Machine-learned estimates follow: all values approximate what the named method would give, and none is a calculation or measurement. Some random noise has been added.

Applied to the Fe(110)/BaO-terminated BaTiO3(001) (cubic perovskite type) interface with 6.3 atoms of Cl per square nanometre (remark: this method failed a lab check: a work of adhesion's change between two substrates), surrogate r2SCAN+rVV10 gives the separation energy per unit area (after relaxation, impurity kept on the side that minimizes the energy) as about 0.66 J m-2.
Within the surrogate HSE06 approximation, the binding energy of the complex for neutral pair from neutral constituents (positive = bound) for a vacancy of Si next to interstitial W in zinc-blende SiGe (F-43m, an ordered alloy) takes the value 2.49 eV.
The relaxed work of separation (impurity left on the energetically preferred surface) that surrogate r2SCAN assigns to a film of Cr(110) on ZrN(110) (rock salt type) with Si at a coverage of 0.44 ML at the interface (remark: not checked against measurements) is 3.2 J m-2.
With surrogate HSE06, the vacancy-dopant cluster binding energy (amount by which the neutral cluster lies below all its isolated neutral parts) for a cluster of two C and one Bi substituted next to a vacancy in Si (elemental silicon) is about 3.4 eV.
When the vanadium interstitial bound to a vacancy decorated with one Be on adjacent substitutional sites in silicon is treated with surrogate HSE06, the interstitial binding energy (relative to the existing neutral cluster and a distant neutral interstitial, positive if bound) is about 3.05 eV.
The short answer is that the surrogate r2SCAN interfacial segregation energy for C on the Si sublattice at the buried interface of Be5Au-covered Si(100) (remark: an idealized interface) is 0.0 eV.
The value we adopt for the surrogate r2SCAN interface segregation energy (lowest-energy interface site minus semiconductor bulk site) of LaCu2 (relaxed from COD 1524225) on Ge(110) with one Zr atom in an interstitial position at the interface (remark: an idealized interface) is -1.56 eV.
The value we adopt for the surrogate r2SCAN bulk-to-interface transfer energy (dopant energy at the best interface site minus that in the semiconductor) of Bi occupying one Ge site at the junction of CaSi and Ge(100) (remark: an idealized interface) is -0.9 eV.
Property: solute segregation energy (energy with the dopant at its preferred interface site less that with it in the semiconductor); system: Sc at an interstitial site at the a-SnO2/Si(100) interface (remark: an idealized interface; a learned potential made the glass); surrogate r2SCAN value: -5.0 eV.
The best-site segregation energy (interface minus semiconductor interior) for an interface between a-HfO2 and Ge(100) containing Al substituting for Ge (remark: an idealized interface; a learned potential made the glass), according to surrogate r2SCAN, is about -2.2 eV.
The surrogate r2SCAN data give the segregation energy (final minus initial energy as the dopant leaves the semiconductor interior for the best interface site) for a single Mg atom replacing Si where ScCo meets Si(110) (remark: an idealized interface) as about -2.3 eV.
